Output of a DFT surrogate (not simulated directly):

According to ML-r²SCAN with HSE06 band edges, the sulfur self-interstitial in GaAg2YS4 [P1, No. 1] (remark: further charges may be stable) has a (0/+) thermodynamic transition level above the valence band edge of 0.27 eV.

According to ML-r²SCAN with HSE06 band edges, magnesium incorporated on the gallium sublattice in ordered Ga0.2Al0.8P [Imm2, No. 44] (remark: further charges may be stable) has a (0/+) thermodynamic transition level above the valence band edge of 0.01 eV.

At the ML-DD-RSH-CAM level, N on O's site in Ca3In2Si3O12 [Ia-3d] (remark: further charges may be stable) shows a (0/+) thermodynamic transition level above the valence band edge of 3.27 eV.

At the ML-r²SCAN with HSE06 band edges level, C on N's site in Nb3N5 [C2/c] (remark: further charges may be stable) shows a (0/+) thermodynamic transition level above the valence band edge of 0.77 eV.

At the ML-HSE06 level, the oxygen self-interstitial in BiTbO2Cl2 [P4/nmm, No. 129] (remark: further charges may be stable; 4f levels left out) shows a (0/+) thermodynamic transition level above the valence band edge of 0.60 eV.

According to ML-HSE06, carbon incorporated on the nitrogen sublattice in lithium boron nitride [P21/c, No. 14] (remark: further charges may be stable) has a (0/+) thermodynamic transition level above the valence band edge of 0.63 eV.

According to ML-HSE06, Rh on Zr's site in Zr2SnPbO8 [P-1] (remark: further charges may be stable) has a (0/+) thermodynamic transition level above the valence band edge of 0.84 eV.

According to ML-HSE06, an arsenic monovacancy in ZnSiAsP [I212121, No. 24] (remark: further charges may be stable) has a (0/+) thermodynamic transition level above the valence band edge of 0.69 eV.

At the ML-DD-RSH-CAM level, the oxygen self-interstitial in magnesium sulfate [Cmcm, No. 63] (remark: further charges may be stable) shows a (0/+) thermodynamic transition level above the valence band edge of 3.04 eV.

At the ML-r²SCAN with HSE06 band edges level, a sulfur monovacancy in Zn26MgS27 [F-43m, No. 216] (remark: further charges may be stable) shows a (0/+) thermodynamic transition level above the valence band edge of 1.72 eV.

At the ML-HSE06 level, calcium incorporated on the aluminum sublattice in ordered Al1.75Ga0.25S3 [C2/c, No. 15] (remark: further charges may be stable) shows a (0/+) thermodynamic transition level above the valence band edge of 0.37 eV.

According to ML-r²SCAN with HSE06 band edges, platinum incorporated on the selenium sublattice in NaAsSe2 [Cc, No. 9] (remark: further charges may be stable) has a (0/+) thermodynamic transition level above the valence band edge of 0.54 eV.

At the ML-DD-RSH-CAM level, aluminum incorporated on the antimony sublattice in lithium hexafluoroantimonate [R-3, No. 148] (remark: further charges may be stable) shows a (0/+) thermodynamic transition level above the valence band edge of 3.86 eV.

At the ML-DD-RSH-CAM level, interstitial Hf in Hf3GeO8 [Immm] (remark: further charges may be stable) shows a (0/+) thermodynamic transition level above the valence band edge of 5.44 eV.

At the ML-HSE06 level, an yttrium monovacancy in VY3Li4O8 [C2, No. 5] (remark: further charges may be stable) shows a (0/+) thermodynamic transition level above the valence band edge of 0.76 eV.

At the ML-DD-RSH-CAM level, zirconium incorporated on the yttrium sublattice in Y3ONS2 [C2/m, No. 12] (remark: further charges may be stable) shows a (0/+) thermodynamic transition level above the valence band edge of 3.58 eV.

At the ML-HSE06 level, O vacancy in Na4WO5 [C2/c] (remark: further charges may be stable) shows a (0/+) thermodynamic transition level above the valence band edge of 4.06 eV.

According to ML-r²SCAN with HSE06 band edges, dysprosium incorporated on the tin sublattice in Sn2Cd2AsP3 [C2, No. 5] (remark: further charges may be stable; 4f levels left out) has a (0/+) thermodynamic transition level above the valence band edge of 0.04 eV.

According to ML-HSE06, thulium incorporated on the aluminum sublattice in Al2HgAu2S5 [Cm, No. 8] (remark: further charges may be stable; 4f levels left out) has a (0/+) thermodynamic transition level above the valence band edge of 0.06 eV.

According to ML-r²SCAN with HSE06 band edges, sulfur incorporated on the nitrogen sublattice in aluminum nitride [P42/mnm, No. 136] (remark: further charges may be stable) has a (0/+) thermodynamic transition level above the valence band edge of 4.94 eV.

At the ML-r²SCAN with HSE06 band edges level, W on Cu's site in CuZnGaSe3 [Cm] (remark: further charges may be stable) shows a (0/+) thermodynamic transition level above the valence band edge of 0.88 eV.

At the ML-HSE06 level, a nitrogen monovacancy in Ga2MgCN4 [I-42m, No. 121] (remark: further charges may be stable) shows a (0/+) thermodynamic transition level above the valence band edge of 2.86 eV.

According to ML-DD-RSH-CAM, fluorine incorporated on the oxygen sublattice in CaSiB2O6 [R-3, No. 148] (remark: further charges may be stable) has a (0/+) thermodynamic transition level above the valence band edge of 7.39 eV.

At the ML-HSE06 level, aluminum incorporated on the zirconium sublattice in potassium zirconate [Cmcm, No. 63] (remark: further charges may be stable) shows a (0/+) thermodynamic transition level above the valence band edge of 1.17 eV.